Machine-learning estimates, not calculations

formula; symmetry; case; theory; remark; result
4H-SiC; -; Be-Cr pair (Be_{Si}–Crᵢ); ML-HSE06; shallow levels aren't counted; acceptor ionization energy (−/0) 2.14 eV
α-Al₂O₃; R3̄c, #167; Li-Li pair (Li_{Al}–Liᵢ); estimated HSE06; shallow levels aren't counted; (+/2+) defect level above the top of the valence band 0.33 eV
HfO₂ (hafnium oxide); P2₁/c, #14; diffusion of Hf-site B via Hf vacancies, monoclinic, charge state -5; ML-estimated r²SCAN; -; migration barrier 2.15 eV
wurtzite GaN; P63mc; As on N's site next to Hf on Ga's site; ML-estimated HSE06; -; E_bind (positive means attraction) for (As_{N}-Hf_{Ga})[+] formed from As_{N}[0] + Hf_{Ga}[+] -0.17 eV
diamond cubic Si; Fd-3m; Sb on Si's site next to interstitial Fe; ML-predicted HSE06; shallow levels aren't counted; (+/2+) defect level above the top of the valence band 0.34 eV